- VP–InP(100) interface: ML-DFT (r2SCAN) interface energy 1.36 J/m²
- Y-Pt-Ag compound Y5Pt2Ag in I4/mcm, (312) slab: an ML model of the study of adsorption in HSE06 (starting from r2SCAN's structures) adsorption energy of H by HSE06 -1.06 eV
- TlRbTe2S3 in R-3m: ML-r2SCANh static permittivity 33.6
- LiPo4Te3 in P3121: ML-r2SCAN+rVV10 bulk modulus 29.1 GPa
- Sc-Pt-Cu-Sn compound ScPtCuSn in F-43m: ML-DFT (r2SCAN) bulk modulus 138 GPa
- ordered Sc0.25Al0.75N in Cm: ML-DFT (r2SCAN) mean lattice thermal conductivity with one isotope of each element at 300 K by the Boltzmann equation in r2SCAN 88 W/(m K)
- Sn6GeTe5 in I4_1/amd: ML-DFT (r2SCAN) phonon-limited resistivity at 300 K 62 μΩ cm
- ZnRh2Se4 (zinc rhodium selenide) in Fd-3m, vacant zinc site, in the growth that favours it most: ML-r2SCAN with HSE06 band edges (remark: further charges may be stable) formation energy with Fermi level in mid gap 0.80 eV